Estimated by a model fitted to DFT

ML-estimated r²SCAN+rVV10 gives orthorhombic Sb2Se3(100) with a monoclinic Pt5Se4(001) overlayer (remark: this method failed a lab check: work of separation) a work of separation of 0.48 J m⁻².
ML-estimated r²SCAN+rVV10 gives the Ti-terminated CaTiO3(010) (orthorhombic perovskite structure)/Pt(111) interface (remark: this method failed a lab check: a work of adhesion's change between two substrates) a work of separation of 1.4 J m⁻².
ML-estimated r²SCAN+rVV10 predicts that orthorhombic SrZnO2(001) with a tetragonal WSi2(101) overlayer (remark: this method failed a lab check: work of separation) has a work of separation of 1.65 J m⁻².
ML-estimated r²SCAN+rVV10 predicts that rhombohedral MgCN2(01-12) with a hexagonal TaGe2(10-10) overlayer (remark: this method failed a lab check: work of separation) has a work of separation of 1.22 J m⁻².
ML-estimated r²SCAN+rVV10 predicts that cubic Bi2Sn2O7(110) with a cubic RuAl(110) overlayer (remark: this method failed a lab check: work of separation) has a work of separation of 1.58 J m⁻².
ML-estimated r²SCAN+rVV10 predicts that rhombohedral Ni3S2(10-11) with a cubic Mo(100) overlayer has a work of separation of 3.37 J m⁻².
ML-estimated r²SCAN+rVV10 gives monoclinic Nb6C5(021) with a cubic LaRh2(111) overlayer a work of separation of 3.13 J m⁻².
ML-estimated r²SCAN+rVV10 gives the Na2O(111) (antifluorite structure)/Ti(0001) interface (remark: this method failed a lab check: a work of adhesion's change between two substrates) a work of separation of 1 J m⁻².
ML-estimated r²SCAN+rVV10 predicts that orthorhombic ZrSi(010) with a monoclinic Co2Al9(001) overlayer has a work of separation of 3.53 J m⁻².
ML-estimated r²SCAN+rVV10 predicts that hexagonal ScB2(10-11) with a tetragonal Ti5Te4(100) overlayer has a work of separation of 0.98 J m⁻².
ML-estimated r²SCAN+rVV10 gives tetragonal CuGaSe2(110) with a tetragonal RuO2(100) overlayer (remark: this method failed a lab check: work of separation) a work of separation of 0.8 J m⁻².
ML-estimated r²SCAN+rVV10 gives trigonal BaMg2Bi2(10-11) with a cubic CdO(100) overlayer a work of separation of 0.92 J m⁻².